## junction between KTaO3 and SrSn0.5Ti0.5O3, strained to Sr0.5Ca0.5TiO3 (001)
an ML model of a dielectric-dependent hybrid + SOC results
remark: this method failed a lab check
hole barrier from the first layer into the second: 0.1 eV

## junction between NaTa0.25Sb0.75O3 and SrZr0.25Ti0.75O3, strained to BaTiO3 (001)
an ML model of a dielectric-dependent hybrid + SOC results
remark: this method failed a lab check
hole barrier from the first layer into the second: -0.5 eV

## junction between BaZr0.5Sn0.5O3 and PbSnO3, strained to BaSnO3 (001)
an ML model of a dielectric-dependent hybrid + SOC results
remark: this method failed a lab check
hole barrier from the first layer into the second: -0.9 eV

## junction between CaTi0.75Ge0.25O3 and NaSbO3, strained to SrTiO3 (001)
an ML model of a dielectric-dependent hybrid + SOC results
remark: this method failed a lab check
hole barrier from the first layer into the second: 0.8 eV

## junction between BaSnO3 and SrTiO3, strained to Ca0.5Pb0.5HfO3 (001)
an ML model of a dielectric-dependent hybrid + SOC results
remark: this method failed a lab check
hole barrier from the first layer into the second: -0.9 eV

## β-Al0.25Ga1.75O3/β-Al0.75In0.5Ga0.75O3 on β-In0.25Ga1.75O3(−201)
an ML model of a dielectric-dependent hybrid + SOC results
remark: this method failed a lab check
hole barrier from the first layer into the second: -0.2 eV

## β-Al0.5In0.25Ga1.25O3/β-Al0.75In0.25GaO3 on β-Ga2O3(010)
an ML model of a dielectric-dependent hybrid + SOC results
remark: this method failed a lab check
hole barrier from the first layer into the second: 0.1 eV

## junction between β-Al0.25In0.25Ga1.5O3 and β-(Al0.25Ga0.75)2O3, strained to β-Al1.5Ga0.5O3 (010)
an ML model of a dielectric-dependent hybrid + SOC results
remark: this method failed a lab check
hole barrier from the first layer into the second: 0.0 eV

## junction between β-Al0.5In0.5GaO3 and β-Al0.25In0.25Ga1.5O3, strained to β-Al0.75In0.25GaO3 (−201)
an ML model of a dielectric-dependent hybrid + SOC results
remark: this method failed a lab check
hole barrier from the first layer into the second: 0.3 eV

## junction between PbHfO3 and YSc0.5Lu0.5O3, strained to PrScO3 (001)
an ML model of a dielectric-dependent hybrid + SOC results
remark: this method failed a lab check
hole barrier from the first layer into the second: 0.4 eV

## junction between SrSnO3 and Ba0.5Pb0.5Hf0.25Ti0.75O3, strained to KTa0.25Sb0.75O3 (001)
an ML model of a dielectric-dependent hybrid + SOC results
remark: this method failed a lab check
hole barrier from the first layer into the second: -1.5 eV

## junction between KNbO3 and Sr0.5Pb0.5HfO3, strained to Ba0.5Pb0.5Sn0.5Ti0.5O3 (001)
an ML model of a dielectric-dependent hybrid + SOC results
remark: this method failed a lab check
hole barrier from the first layer into the second: -0.7 eV

## junction between β-AlIn0.5Ga0.5O3 and β-(Al0.375Ga0.625)2O3, strained to β-Al0.5In0.25Ga1.25O3 (−201)
an ML model of a dielectric-dependent hybrid + SOC results
remark: this method failed a lab check
hole barrier from the first layer into the second: 0.3 eV

## junction between β-(Al0.25Ga0.75)2O3 and β-(Al0.75In0.25)2O3, strained to β-In0.25Ga1.75O3 (−201)
an ML model of a dielectric-dependent hybrid + SOC results
remark: this method failed a lab check
hole barrier from the first layer into the second: 0.2 eV

## CaTiO3/K0.5Ag0.5Nb0.75Sb0.25O3 on BiSc0.75In0.25O3(001)
an ML model of a dielectric-dependent hybrid + SOC results
remark: this method failed a lab check
hole barrier from the first layer into the second: 0.0 eV

## junction between LaAl0.75Sc0.25O3 and AgSbO3, strained to SrZr0.5Hf0.5O3 (001)
an ML model of a dielectric-dependent hybrid + SOC results
remark: this method failed a lab check
hole barrier from the first layer into the second: -0.6 eV

## junction between SrZr0.25Sn0.75O3 and Ba0.5Pb0.5Hf0.25Sn0.75O3, strained to SrTiO3 (001)
an ML model of a dielectric-dependent hybrid + SOC results
remark: this method failed a lab check
hole barrier from the first layer into the second: -0.8 eV

## PbHf0.75Ti0.25O3/BaSn0.25Ti0.75O3 on PbSnO3(001)
an ML model of a dielectric-dependent hybrid + SOC results
remark: this method failed a lab check
hole barrier from the first layer into the second: 0.9 eV

## La0.5Y0.5ScO3/K0.5Ag0.5NbO3 on Ba0.5Ca0.5TiO3(001)
an ML model of a dielectric-dependent hybrid + SOC results
remark: this method failed a lab check
hole barrier from the first layer into the second: -0.4 eV

## junction between β-AlIn0.25Ga0.75O3 and β-Al0.25In0.25Ga1.5O3, strained to β-In0.25Ga1.75O3 (001)
an ML model of a dielectric-dependent hybrid + SOC results
remark: this method failed a lab check
hole barrier from the first layer into the second: -0.1 eV

## junction between β-Al0.5In0.25Ga1.25O3 and β-(Al0.625Ga0.375)2O3, strained to β-Ga2O3 (001)
an ML model of a dielectric-dependent hybrid + SOC results
remark: this method failed a lab check
hole barrier from the first layer into the second: 0.3 eV

## junction between BaSn0.5Ti0.5O3 and Y0.5Bi0.5Ga0.75Lu0.25O3, strained to SrZr0.25Ti0.75O3 (001)
an ML model of a dielectric-dependent hybrid + SOC results
remark: this method failed a lab check
hole barrier from the first layer into the second: -1.3 eV

## junction between β-AlGaO3 and β-(In0.125Ga0.875)2O3, strained to β-Al0.75Ga1.25O3 (−201)
an ML model of a dielectric-dependent hybrid + SOC results
remark: this method failed a lab check
hole barrier from the first layer into the second: -0.4 eV

## KTa0.75Sb0.25O3/Ba0.5Pb0.5SnO3 on AgNbO3(001)
an ML model of a dielectric-dependent hybrid + SOC results
remark: this method failed a lab check
hole barrier from the first layer into the second: -0.7 eV